Estimates, from a fitted model

fwiw the ML-estimated direct band gap of KDyO₂ is 5.96 eV